formula  space group  system  functional  remark  result
Y₂SbH₃  C2/m  -  ML-r2SCAN  -  bulk modulus K 70 GPa
AcGe₂Al₅ (100) surface  Immm  -  ML-r2SCAN  -  electron work function 4.0 eV
PdBi2  I4/mmm  (001) surface  ML-r2SCAN  -  electron work function 3.8 eV
monolayer α-In2Se3 (octahedral In down) on HfTe2  -  -  ML-r2SCAN+rVV10  -  unrelaxed W_sep 0.3 J m⁻²
Hf₂Si on a BP(001) substrate  -  -  ML-r2SCAN  -  interface energy E_int 1.2 J m⁻²
Sr₃₂Sm₂TeS₆O₃₂  P1̄  -  ML-HSE06  4f levels left out  estimated band gap Eg 3.6 eV
bcc Li(111) on top of hexagonal Nb₂AlC(0001), lattice match 2  -  -  ML-r2SCAN+rVV10  this method failed a lab check  ideal work of separation 2.2 J m⁻²
Hf₄Co₇P₂C (110) surface  Cm  -  ML-r2SCAN+rVV10  -  surface energy σ 2.7 J m⁻²
hexagonal perovskite Ba₃YbRu₂O₉  -  -  ML-r2SCAN  without LO-TO splitting  maximum zone-center phonon frequency (no LO-TO splitting) 779 cm⁻¹
Ba₃NiSb₂Se₉  P6₃/mmc  -  ML-r2SCAN+U  without LO-TO splitting  maximum zone-center phonon frequency (no LO-TO splitting) 263 cm⁻¹
V₅Rh₆Zn  Immm  -  ML-r2SCAN  -  estimated band gap Eg 0.0 eV
NiAl(110)–rutile-type TiO₂(100) interface  -  -  ML-r2SCAN+rVV10 with HSE06 band edges  -  n-type barrier height 0.3 eV